| Compound | Symmetry | Method | Result |
|---|---|---|---|
| Fr2Ga2SiS11 | P-1 | ML-r2SCAN+rVV10 | Debye temperature from the mean phonon frequency 431 K |
| GaGeF₅ | Immm, orthorhombic | ML-r2SCAN | hole density-of-states effective mass 3.75 m₀ |
| Na₂BaCd₂O₄ | C2/m, monoclinic | ML-r2SCAN shifted to the HSE06 gap | α_direct at λ = 589 nm 0.0 per μm |
| YPtZn3 | P21/m | ML-r2SCAN | absorptive part of the interband relative permittivity at 1 eV 43.7 |